Machine-learning estimates, not calculations

Formula	Method	Remark	Work of interfacial separation [J/m^2]
I41/amd YVO4(100) on P63/mmc WS2(0001)	estimated r2SCAN+rVV10	-	0.3
Pna21 ZnCl2(010) on P42/mnm ZnF2(110)	estimated r2SCAN+rVV10	-	0.7
Im-3m Na(110) on I-42d ZnSnP2(101)	estimated r2SCAN+rVV10	this method failed a lab check: work of separation	1.3
F-43m GaN(100) on P42/mnm CoF2(100)	estimated r2SCAN+rVV10	-	2.1
P63/mmc MoSe2(0001) deposited on P63/mmc MgMoN2(10-12)	estimated r2SCAN+rVV10	-	0.4
P63/mmc PtSn(10-11) deposited on R-3m CuGaO2(01-12)	estimated r2SCAN+rVV10	this method failed a lab check: work of separation	1.2
P4/mbm Ta3B2(100) deposited on Cmc21 WP2(010)	estimated r2SCAN+rVV10	-	3.7
Pm-3m NiAl(111) deposited on P21/m TaSe3(10-1)	estimated r2SCAN+rVV10	-	1.1
Pnma NiGe(011) deposited on P4/mmm TiAl(001)	estimated r2SCAN+rVV10	-	4.1
P-4m2 HgCdTe2(112) [zincblende (110)] deposited on I-42d CuAlS2(110)	estimated r2SCAN+rVV10	-	0.3
P63/mmc BN(0001) deposited on R-3m BaTiF6(11-20)	estimated r2SCAN+rVV10	-	0.3
P41212 Ti5Si4(101) deposited on I-42d SiO2(001)	estimated r2SCAN+rVV10	this method failed a lab check: work of separation	2.4